Neural-network predictions.

formula; symmetry; system; theory; remark; result
Bi; R-3m; dilute Ag solute; ML-r2SCAN+rVV10; -; ΔH_sol (elemental solute reference) 1.09 eV
Al₃ZrPu₂S₆; No. 12; -; ML-HSE06; -; predicted VBM–CBM gap 0.00 eV
Li₂Ni₄P₉; No. 156; (01-11) surface plane; ML-r2SCAN; -; electron work function 4.72 eV
Zr₁₂Ga₃Ta₄; No. 25; -; ML-r2SCAN; -; incompressibility 118 GPa
SrS₂ (112) [I4/mcm] on AgGaTe₂ (101) [I-42d]; -; -; ML-r2SCAN+rVV10 with HSE06 band edges; -; band offset VBM(film) − VBM(substrate) -0.23 eV
Cu₃O; No. 167; (21-31) surface plane; ML-r2SCAN; -; surface energy γ 0.89 J m⁻²
Al₀.₁₈₇₅In₀.₈₁₂₅As/Ga₀.₂₅Al₀.₇₅Sb interface, strained to InAs (001); -; -; ML-HSE06 + spin-orbit coupling; this method failed a lab check; band offset VBM(first layer) − VBM(second layer) -0.39 eV
Sc₂ZnN; No. 194; -; ML-r2SCAN+rVV10; -; predicted VBM–CBM gap 0.00 eV
tetragonal Sc2MnGeC; P4/mmm; C–Mn antisite pair, charge: 0; ML-r2SCAN; -; formation energy of a pair of neighbouring anti-site defects 4.99 eV
CoTa₇O₁₉; No. 1; temperature: 300; ML-r2SCAN; -; isotopically pure average lattice thermal conductivity at 300 K (r2SCAN, BTE) 4.2 W/(m K)
Ca3Fe2N4; Imm2; C on N's site; ML-r2SCAN with HSE06 band edges; further charges may be stable; (0/-) defect level above the top of the valence band 1.07 eV
C₁₄H₁₄O₇Cr; No. 4; -; ML-r2SCAN+rVV10; -; electron effective mass 13.7 m0